Machine-learning estimates, not calculations

ML-estimated r2SCAN+rVV10 predicts that a FeCo (110) [Pm-3m]/BaTi₂O₅ (10-1) [C2] junction (remark: this method failed a lab check: work of separation) has an interfacial work of separation of 1.47 J m-2.